According to ML-r2SCAN, In$_6$Ag$_4$GeSe$_{13}$ (space group P-1, triclinic) has an electron effective mass of 0.138 m_0. According to ML-r2SCAN+rVV10, the (100) surface of Ba2SnP2 (space group P21/c) (from the bulk band edges) has an IP of 3.01 eV. At the ML-HSE06 level, a N substitutional on S (NS) in InGeS (space group P3m1, trigonal) (remark: further charges may be stable) shows a (-1/0) defect level above the top of the valence band of 0.13 eV. According to ML-r2SCAN+rVV10 with HSE06 band edges, an Ir substitutional on Mg (IrMg) in magnesium beryllium selenide (Mg$_2$BeSe$_3$) (space group Cc, monoclinic) (optimal growth conditions for forming the defect) (remark: further charges may be stable) has a formation energy with the Fermi level at midgap of 2.22 eV. At the ML-RPBE level, the AcMnOTe$_2$ (10-1) surface (space group C2/m, monoclinic) shows a ΔE_CO* (RPBE) of -0.33 eV. At the ML-HSE06 level, Bi2GaFeO6 (space group R3) shows a high-frequency dielectric constant ε$_∞$ of 5.73. According to ML-r2SCAN, a film of VPt on 4H-SiC(000-1) has an energy per unit interface area of 1.29 J/m2. According to an ML model of a dielectric-dependent hybrid + spin-orbit coupling, the BaZr$_{0.5}$Sn$_{0.5}$O$_3$/SrHfO$_3$ interface, (001) orientation, at the in-plane lattice constant of KNbO$_3$ (remark: this method failed a lab check) has a valence band offset of BaZr$_{0.5}$Sn$_{0.5}$O$_3$ with respect to SrHfO$_3$ of -0.06 eV. According to ML-r2SCAN, pyrite-type MgO$_2$ (at a temperature of 300 K) has an isotopically pure κ$_{ph}$ of 42 W m-1 K-1. At the ML-r2SCAN+rVV10 level, orthorhombic BaAu$_2$P$_4$(111)/rhombohedral Ba$_2$NF(0001) (remark: this method failed a lab check) shows a W$_{sep}$ of 0.95 J/m2. According to ML-r2SCAN, Y(TeO$_3$)F (space group P2$_1$/m, monoclinic) has a valence-band hole effective mass of 2.24 m_0. According to ML-r2SCAN+rVV10, MnSb$_2$S$_4$ in bilayer form (remark: this method failed a lab check) has a work of separation W$_{sep}$ of 0.329 J/m2. At the ML-r2SCAN+rVV10 level, cesium protactinium scandium selenide (Cs$_3$PaSc$_3$Se$_8$) (space group R-3m, rhombohedral) shows an electron effective mass of 0.89 m_0. According to ML-r2SCAN+U, NaAc$_3$MgMn$_5$O$_{16}$ (space group P-3m1, trigonal) (at a temperature of 300 K) has an isotopically pure κ$_{ph}$ of 4.3 W m-1 K-1. According to ML-r2SCAN+rVV10 with HSE06 band edges, β-ZrMo$_2$O$_8$(20-1) covered by hexagonal Sc$_5$Ge$_3$(0001) (remark: this method failed a lab check) has a Schottky barrier to the conduction band of 0.42 eV. At the ML-r2SCAN+rVV10 with HSE06 band edges level, cubic GaSb(110) covered by tetragonal Hf$_3$Ge(100) (remark: this method failed a lab check) shows a Schottky barrier to the conduction band of 0.49 eV. According to ML-r2SCAN+rVV10, potassium mercury hafnium selenide (K$_2$HgHf$_2$Se$_6$) (space group C2/m, monoclinic) has an E$_f$ of -1.35 eV per atom. At the ML-r2SCAN+rVV10 with HSE06 band edges level, CoSi$_2$(111)/1L-PtS$_2$ (remark: this method failed a lab check) shows a Schottky barrier to the conduction band of 1.02 eV. According to ML-r2SCAN, a-Si$_{15.2}$Ta$_{13}$Sc$_{3.5}$O$_{68.3}$ (remark: a learned potential made the glass) has an estimated energy gap including band tails of 3.93 eV. According to ML-r2SCAN, crystalline Ti3V on amorphous Al2O3 with 2 O/nm² between them (remark: a learned potential made the glass; this method failed a lab check) has an eWF of 3.65 eV. According to ML-HSE06, the Na$_6$Li$_6$BeCdO$_8$ (101) surface (space group P4$_2$/nmc, tetragonal) (from the bulk band edges) has an IP of 4.38 eV. According to ML-r2SCAN with HSE06's shift, amorphous Zn65Si25Ni10 oxide (remark: a learned potential made the glass; this method failed a lab check) has an estimated Tauc gap of 3.29 eV. At the ML-HSE06 level, a Zn substitutional on Li (ZnLi) in lithium magnesium bromide (Li$_2$MgBr$_4$) (space group Cmmm, orthorhombic) (remark: further charges may be stable) shows a (0/+1) defect level above the top of the valence band of 4.08 eV. According to ML-r2SCAN+rVV10 with HSE06 band edges, a Si substitutional on Al (SiAl) in CdAlSbS (space group R3m, rhombohedral) (remark: further charges may be stable) has a (0/+1) defect level above the top of the valence band of 1.01 eV. According to ML-HSE06, Cl on S's site in As2S3 (space group P-1) (remark: further charges may be stable) has a (0/+1) defect level above the top of the valence band of 1.15 eV. At the ML-r2SCAN with HSE06 band edges level, a film of NiSi on GaN(0001) (remark: this method failed a lab check) shows a Schottky barrier to the conduction band of 0.89 eV. At the ML-r2SCAN level, Cu2GeO3 (space group Cmc21) (temperature: 300) shows a Tr(κ$_L$)/3 of the isotopically pure material at 300 K (BTE, r2SCAN functional) of 2.15 W m-1 K-1. At the ML-r2SCAN level, amorphous Al83Si12Ca5 oxide (remark: a learned potential made the glass) shows a static relative permittivity ε$_r$ of 8.2. At the ML-HSE06 with spin-orbit coupling where it matters, averaged at 300 K, over all directions level, sodium strontium tin sulfide (Na$_2$SrSnS$_4$) (space group R3c, rhombohedral) (carriers: holes) shows an avg. m$_h$* at the HSE06 level of 1.50 m_0. At the ML-r2SCAN with HSE06's shift level, amorphous Zr91Al9 oxynitride with 50% N (remark: a learned potential made the glass; this method failed a lab check) shows an estimated Tauc gap of 3.03 eV. At the ML-r2SCAN with HSE06's shift level, a-Al$_{25}$Si$_{10.2}$Ga$_{2.7}$O$_{62}$ (remark: a learned potential made the glass; this method failed a lab check) shows an estimated Tauc gap of 5.45 eV. According to ML-r2SCAN+rVV10, manganese hafnium sulfide (Mn$_2$HfS$_4$) (space group C2/c, monoclinic) has an estimated energy band gap of 0.91 eV.